Machine-learning estimates for possibly hypothetical materials:

Within ML-r2SCAN+U, cubic PrCrF$_{6}$ (Fm-3m, cubic) (remark: 4f levels left out) is found to have a predicted energy gap of 4.23 eV.

Within ML-DFT (r2SCAN), hexagonal Sc$_{2}$Ti$_{2}$PN$_{3}$ (P6$_{3}$/mmc, hexagonal) is found to have a predicted energy gap of 0.00 eV.